Machine-learning estimates, not calculations

compound, space group, case, theory, result
bixbyite indium oxide, -, Cl–S defect pair (Clᵢ–S_O), surrogate HSE, binding energy (positive if they attract) (Fermi level at the host's own trapped hole's level) -2.06 eV
4H-silicon carbide, P6₃mc, Cl–N defect pair (Clᵢ–N_C), estimated HSE, binding energy (positive if they attract) (N_C(+1) + Cl_i(-1) → N_C–Cl_i(0)) 1.16 eV
HfO2, Pca21, Cd on Hf's site next to interstitial F, estimated HSE, binding energy (positive if they attract) (Cd_Hf(0) + F_i(0) → Cd_Hf–F_i(0)) 1.1 eV
zinc oxide, -, C–Be defect pair (CO–BeZn), ML-HSE, binding energy (positive if they attract) (Be_Zn(0) + C_O(0) → Be_Zn–C_O(0)) 0.13 eV
fluorite ceria, -, substitutional Sc on the Ce site complexed with substitutional Mn on the Ce site, ML-estimated HSE, binding energy (positive if they attract) (between neutral defects) 0.81 eV
cubic diamond (carbon), -, Na–H defect pair (Naᵢ–Hᵢ), ML-estimated HSE, binding energy (positive if they attract) (H_i(0) + Na_i(+1) → H_i–Na_i(+1)) 0.48 eV
cadmium telluride, -, Sn–Ga defect pair (SnCd–GaCd), ML-estimated HSE, binding energy (positive if they attract) (Ga_Cd(+1) + Sn_Cd(0) → Ga_Cd–Sn_Cd(+1)) 0.17 eV
alpha-Al2O3, R-3c, Br on O's site next to Zr on Al's site, ML-estimated HSE, binding energy (positive if they attract) (Br_O(-1) + Zr_Al(-1) → Br_O–Zr_Al(-2)) 1.29 eV
hexagonal boron nitride, -, Mg–Ga defect pair (MgB–GaB), estimated HSE, binding energy (positive if they attract) (Ga_B(0) + Mg_B(-1) → Ga_B–Mg_B(-1)) 0.02 eV
ordered Hf₀.₅Zr₀.₅O₂, Pc, "Ga–Cu defect pair (GaHf–CuHf), long-range-ordered alloy", ML-predicted HSE, binding energy (positive if they attract) (Cu_Hf(-3) + Ga_Hf(-1) → Cu_Hf–Ga_Hf(-4)) -0.09 eV
sinoite (disilicon dinitride oxide), -, Ni–P defect pair (Niᵢ–P_Si), ML-estimated HSE, binding energy (positive if they attract) (P_Si(+1) + Ni_i(0) → P_Si–Ni_i(+1)) 0.39 eV
zircon-type hafnium silicate, -, F–C defect pair (FO–CSi), surrogate HSE, binding energy (positive if they attract) (C_Si(+1) + F_O(+1) → C_Si–F_O(+2)) 0.62 eV
β-Ga2O3, C2/m, F on O's site next to Sr on Ga's site, ML-HSE, binding energy (positive if they attract) (between neutral defects) 4.24 eV
2H-WS2, P63/mmc, Fe on W's site next to In on W's site, ML-predicted HSE, binding energy (positive if they attract) (between neutral defects) 0.08 eV
gallium arsenide, -, vacancy–As defect pair (VAs–AsGa), ML-estimated HSE, binding energy (positive if they attract) (As_Ga(+1) + v_As(+1) → As_Ga–v_As(+2)) 0.97 eV
hexagonal lanthanum oxide, -, vacancy–C defect pair (VO–CO), estimated HSE, binding energy (positive if they attract) (C_O(+2) + v_O(+2) → C_O–v_O(+4)) 0 eV
low quartz (silica), -, N–As defect pair (Nᵢ–As_O), estimated HSE, binding energy (positive if they attract) (Fermi level at the conduction band's bottom) -0.64 eV
aluminum nitride, -, Ta–Mn defect pair (TaAl–MnAl), estimated HSE, binding energy (positive if they attract) (Mn_Al(+1) + Ta_Al(+2) → Mn_Al–Ta_Al(+3)) -0.86 eV
zirconium silicate, I4₁/amd, vacancy–Li defect pair (VZr–LiZr), ML-predicted HSE, binding energy (positive if they attract) (between neutral defects) 1.67 eV
rhombohedral LaAlO3, R-3c, Ca on La's site next to P on La's site, ML-HSE, binding energy (positive if they attract) (Ca_La(-1) + P_La(-2) → Ca_La–P_La(-3)) -0.03 eV
baddeleyite (zirconia), -, Ni–Al defect pair (Niᵢ–Al_Zr), surrogate HSE, binding energy (positive if they attract) (Al_Zr(0) + Ni_i(+3) → Al_Zr–Ni_i(+3)) 1.23 eV
germanium, -, Ge–B defect pair (Geᵢ–B_Ge), ML-estimated HSE, binding energy (positive if they attract) (B_Ge(-1) + Ge_i(+2) → B_Ge–Ge_i(+1)) 1 eV
cubic scandium oxide, -, Sc–S defect pair (Scᵢ–S_O), ML-HSE, binding energy (positive if they attract) (S_O(0) + Sc_i(0) → S_O–Sc_i(0)) 0.64 eV
cubic boron arsenide, F4̄3m, Lu–Ag defect pair (LuB–AgB), surrogate HSE, binding energy (positive if they attract) (between neutral defects) 0.44 eV